Estimates only: a machine-learned model predicted what each named method would give, and no value below is a calculation or measurement. Some random noise has been added.

In ML-DFT-HSE06, the binding energy Eb for neutral pair from neutral constituents (energy released on pairing) associated with the (C_{Ca}–Ruᵢ) defect complex in fluorite CaF₂ is 5.3 eV.
Modelling a complex of interstitial boron and chromium at an interstitial site (B(i)–Cr(i)) in h-boron nitride (P63/mmc, No. 194) with ML-DFT-HSE06, one finds that the complex binding energy (neutral pair from neutral constituents, positive = bound) is 2.8 eV.
Density functional theory with ML-DFT-HSE06 puts the complex binding energy for neutral defects (energy cost of separating the pair) for a nearest-neighbor S_N–Zr_B pair in hexagonal BN at 2.5 eV.
We consider 1L MoS₂ with one Ca atom in place of a host Mo atom sitting right next to the Re-on-Mo substitution, for which the ML-DFT-HSE06 neutral complex binding energy is 0.82 eV.
